About these data: all values are estimated by a machine-learned model of the named method and are neither calculated nor measured. Some random noise has been added.

For NiAl(110)/VB(101) with 13.3 atoms of P per square nanometre between film and substrate (remark: not checked against measurements), the ML-estimated DFT-r2SCAN relaxed work of separation (cost per unit area of detaching the film, with the impurity on the more favourable face) is 0.8 J/m2.
Our ML-estimated r2SCAN+rVV10 estimate of the relaxed work of separation (impurity left on the energetically preferred surface) for an overlayer of Ag(111) on TaN-ended Ta₂N(11-21) with 8.8 atoms/nm² of Mg at the buried interface (remark: this method has passed no lab check, and failed one on pairs that react) is about 2.2 J/m2.
For the relaxed work of separation (impurity left on the energetically preferred surface) for an interface holding F at 6.3 atoms per nm² between Fe(110) and Ni₂B(101) (remark: this method has passed no lab check, and failed one on pairs that react), the ML-estimated r2SCAN+rVV10 value is 1.7 J/m2.
In this work, the work of separation for an overlayer of RuAl(110) on YF₃(001) with 8.0 atoms/nm² of P at the buried interface (remark: this method failed a lab check: a work of adhesion's change between two substrates) at the ML-estimated r2SCAN+rVV10 level is about 0.43 J/m2.
ML-estimated r2SCAN+rVV10 relaxed work of adhesion for Ti(0001) in contact with ScN(001) across an interface containing 9.9e14 Cl atoms per square centimetre (remark: this method failed its lab check): 0.8 J/m2.
System: Au(111) deposited over Cl at 10.6 atoms per nm² on K-ended KMgF₃(001) (remark: not checked against measurements); functional: ML-estimated DFT-r2SCAN; relaxed separation work: 0.04 J/m2.
For a system consisting of Sc(0001) on B-ended ZrB₂(0001) with Zr impurities at 1.3e15 cm⁻² where the two meet (remark: not checked against measurements), the ML-estimated DFT-r2SCAN work of separation is 3.4 J/m2.
For the relaxed work of separation (impurity left on the energetically preferred surface) for Ru(0001) on BaSO₄(100) with H at 0.54 monolayer coverage where the two meet (remark: not checked against measurements), the ML-estimated DFT-r2SCAN value is 0.22 J/m2.
We consider Pt(111) on ZnO(10-10) with an amount of P equivalent to 0.47 ML where the two meet (remark: this method failed a lab check: a work of adhesion's change between two substrates), for which the ML-estimated r2SCAN+rVV10 relaxed separation work (lower of the values for leaving the impurity on the film or on the substrate) is 1.2 J/m2.
Modelling Al(001) on SrVO₃(110) with a sheet density of 2.4e14 H atoms per cm² trapped beneath the film (remark: this method has passed no lab check, and failed one on pairs that react) with ML-estimated r2SCAN+rVV10, one finds that the relaxed film-substrate work of separation is 1.67 J/m2.
ML-estimated DFT-r2SCAN relaxed film-substrate work of separation for an overlayer of Cu(001) on Ti-ended TiB₂(0001) with an amount of N equivalent to 1/2 ML at the buried interface (remark: not checked against measurements): 2.2 J/m2.
For the relaxed work of adhesion of the Nb(110)/TiN(001) junction incorporating Cl at 0.67 monolayer coverage (remark: not checked against measurements), ML-estimated DFT-r2SCAN yields 0.4 J/m2.
Entry for the Sr(001)/YSi(010) junction incorporating 0.88 ML of C (remark: not checked against measurements): ML-estimated DFT-r2SCAN separation energy per unit area (after relaxation, impurity kept on the side that minimizes the energy) = 1.13 J/m2.
The short answer is that the ML-estimated DFT-r2SCAN work of separation (relaxed, with the impurity staying on whichever surface gives the lower energy) for Pt(111) on Ti-ended Ti₂AlC(0001) with S impurities at 1.1e15 cm⁻² where the two meet (remark: not checked against measurements) is about 1.0 J/m2.
The ML-estimated DFT-r2SCAN functional places the relaxed separation work (lower of the values for leaving the impurity on the film or on the substrate) for the Pd(001)/PtCoO₂(01-12) boundary decorated with 5.8 C atoms per square nanometre (remark: not checked against measurements) at 1.1 J/m2.
Using ML-estimated DFT-r2SCAN, we find that the interfacial work of separation for the Cd(0001)/β-gallia-type Al₂O₃(100) interface after the addition of 1.0e15 B atoms per square centimetre (remark: not checked against measurements) is 0.2 J/m2.
